Calculated results with some random noise added

Calculations on the indium–carbon complex (InHf–CO) in baddeleyite-type hafnium(IV) oxide with approximate hybrid DFT (HSE06) yield a binding energy (positive if they attract) (C_O(-2) + In_Hf(-1) → C_O–In_Hf(-3)) of -0.14 eV.

With approximate hybrid DFT (HSE06), we obtain for the silicon–manganese complex (SiGa–MnGa) in alpha-gallium mononitride a transition level below conduction band (+1/0) of 1.77 eV.

With approximate hybrid DFT (HSE06), we obtain for Mg on Hf's site next to Mg on Hf's site in HfZrO4 in Pc (an ordered alloy) (remark: the host may rearrange around Mg_Hf–Mg_Hf(0); the host may rearrange around Mg_Hf–Mg_Hf(-2)) a transition level above valence band (0/-2) of 1.2 eV.

Calculations on Mg on Si's site next to S on C's site in 4H-SiC in P63mc with approximate hybrid DFT (HSE06) yield a binding energy (positive if they attract) (Fermi level at mid-gap) of 2.97 eV.